Estimates from a network trained on simulations for possibly hypothetical materials (not simulated directly).

- In(101) coating on PbF2(110): ML-r2SCAN+rVV10 (remark: this method failed a lab check) work of separation 0.4 J/m²
- Nb(110) on SrVO3(110) (cubic perovskite structure): ML-r2SCAN+rVV10 (remark: this method failed a lab check) work of separation 2.6 J/m²
- Li(110) coating on baddeleyite-structured ZrO2(001): ML-r2SCAN+rVV10 (remark: this method failed a lab check) work of separation 1.6 J/m²
- RuAl(110) on Li2SiO3(100) (lithium metasilicate structure): ML-r2SCAN+rVV10 (remark: this method failed a lab check) work of separation 0.6 J/m²
- Cu(111) coating on B-terminated MoB2(0001): ML-r2SCAN+rVV10 (remark: this method failed a lab check) work of separation 3.3 J/m²
- Mg(0001) coating on LiAlO2(100): ML-r2SCAN+rVV10 (remark: this method failed a lab check) work of separation 0.3 J/m²
- Fe(110) coating on LiF(001): ML-r2SCAN+rVV10 (remark: this method failed a lab check) work of separation 0.4 J/m²
- Re(0001) on Hf-ended SrHfO3(010) (orthorhombic perovskite structure): ML-r2SCAN+rVV10 (remark: this method failed a lab check) work of separation 1.6 J/m²
- Ir(111) coating on NiGe(210): ML-r2SCAN+rVV10 (remark: this method failed a lab check) work of separation 3.3 J/m²
- Ni(001) coating on CuAlO2(01−12): ML-r2SCAN+rVV10 (remark: this method failed a lab check) work of separation 1.7 J/m²
- Cu(001) coating on Li2O(110): ML-r2SCAN+rVV10 (remark: this method failed a lab check) work of separation 1.1 J/m²
- Na(110) coating on Y2Si2O7(111): ML-r2SCAN+rVV10 (remark: this method failed a lab check) work of separation 0.5 J/m²
- CuZn(110) on TiSi-ended Ti5Si3(10−11) (Mn5Si3 structure): ML-r2SCAN+rVV10 (remark: this method failed a lab check) work of separation 3.0 J/m²
- Ru(0001) coating on Li2SiO3(100): ML-r2SCAN+rVV10 (remark: this method failed a lab check) work of separation 0.6 J/m²
- Cu(001) coating on ZnTiO3(0001): ML-r2SCAN+rVV10 (remark: this method failed a lab check) work of separation 1.2 J/m²
- NiAl(110) on Ta-ended TaN(10−12) (tungsten carbide structure): ML-r2SCAN+rVV10 (remark: this method failed a lab check) work of separation 3.5 J/m²
- Ir(111) on N-ended Ta2N(−12−11) (ε-Fe2N structure): ML-r2SCAN+rVV10 (remark: this method failed a lab check) work of separation 4.3 J/m²
- Zr(0001) coating on NiGe(111): ML-r2SCAN+rVV10 (remark: this method failed a lab check) work of separation 3.8 J/m²
- Al3Sc(111) coating on Ta-terminated Ta2N(0001): ML-r2SCAN+rVV10 (remark: this method failed a lab check) work of separation 4.2 J/m²
- Bi(0001) coating on PtCoO2(11−20): ML-r2SCAN+rVV10 (remark: this method failed a lab check) work of separation 1.1 J/m²
- CuPd(110) on LiAlO2(100) (γ-LiAlO2 structure): ML-r2SCAN+rVV10 (remark: this method failed a lab check) work of separation 0.7 J/m²
- Ba(110) coating on rutile-structured TiO2(100): ML-r2SCAN+rVV10 (remark: this method failed a lab check) work of separation 1.6 J/m²
- K(110) coating on layered boron nitride-structured BN(0001): ML-r2SCAN+rVV10 (remark: this method failed a lab check) work of separation 0.2 J/m²
- CuAu(101) coating on YAlO3(100): ML-r2SCAN+rVV10 (remark: this method failed a lab check) work of separation 1.1 J/m²
- Pb(111) coating on BaO(110): ML-r2SCAN+rVV10 (remark: this method failed a lab check) work of separation 0.8 J/m²
- Rh(001) coating on Hf-terminated SrHfO3(101): ML-r2SCAN+rVV10 (remark: this method failed a lab check) work of separation 1.9 J/m²
- CuZn(110) coating on NbO(110): ML-r2SCAN+rVV10 (remark: this method failed a lab check) work of separation 2.6 J/m²
- In(101) on RuB2(210) (ruthenium diboride structure): ML-r2SCAN+rVV10 (remark: this method failed a lab check) work of separation 2.0 J/m²
- Ti(0001) coating on LaInO3(010): ML-r2SCAN+rVV10 (remark: this method failed a lab check) work of separation 4.5 J/m²
- Ta(110) on Si-ended La2SiO5(010) (X1 oxyorthosilicate structure): ML-r2SCAN+rVV10 (remark: this method failed a lab check) work of separation 1.4 J/m²
- Co(0001) coating on Zr-terminated Zr2SnC(0001): ML-r2SCAN+rVV10 (remark: this method failed a lab check) work of separation 4.5 J/m²
- Ir(111) coating on ZnO(10−10): ML-r2SCAN+rVV10 (remark: this method failed a lab check) work of separation 1.7 J/m²